Learned estimates of DFT results:

With ML-r²SCAN and r²SCAN+rVV10, we obtain for NdMgAlGeTe2 (R-3m) an electronic dielectric constant of 11.1.

With ML-HSE06, we obtain for HgGa₂Te₄ (I4̄, #82) an electronic dielectric constant of 9.3.

With ML-r²SCAN, we obtain for BeB₂O₄ (Cc, #9) an electronic contribution to the dielectric constant from r2SCAN of 2.97.

With ML-r²SCANh, we obtain for Ba₉Sr₆Si₁₂N₂₆ (C2/c, #15) an electronic dielectric constant of 4.60.

Calculations on C₆H₁₀O₃ (P1̄, #2) with ML-HSE06 yield an electronic dielectric constant of 2.36.

Calculations on TlGaCoPtO₆ (P1̄, #2) with ML-r²SCAN yield an electronic dielectric constant of 7.20.

With ML-HSE06, we obtain for Sn3ZrO8 (P2) an electronic dielectric constant of 4.02.

With ML-r²SCAN, we obtain for RbAg₂SbS₄ (I4̄2m, #121) an electronic contribution to the dielectric constant from r2SCAN of 5.78.

Calculations on RbSbClF₃ (Pbca, #61) with ML-r²SCAN yield an electronic contribution to the dielectric constant from r2SCAN of 2.59.

With ML-r²SCAN, we obtain for NaTb(TeO₄)₂ (I4̄, #82) an electronic dielectric constant of 3.68.

Calculations on RaMgO₂ (P3₁21, #152) with ML-r²SCAN yield an electronic dielectric constant of 3.52.

With ML-HSE06, we obtain for Ca₂InVO₆ (P2₁/c, #14) an electronic dielectric constant of 5.01.